Approximate values from a learned model for real and hypothetical materials.

With ML-r2SCAN, we obtain for Zr6AlCo3Cu4Ni2 (R-3m, rhombohedral) a reflectivity at the dip of 51.4 %.
Calculations on LaRu4Au (F-43m, cubic) with ML-r2SCAN yield an interband imaginary permittivity ε″ at 5 eV of 8.9.
Calculations on Al2Sn2Ga (Cmmm) with ML-r2SCAN yield a spectral width of the indefinite-permittivity range of 0.000 eV.
Calculations on Sr5Sb2O10 (P21) with ML-r²SCANh, of the electrons alone, at long wavelengths yield a refraction index of 1.82.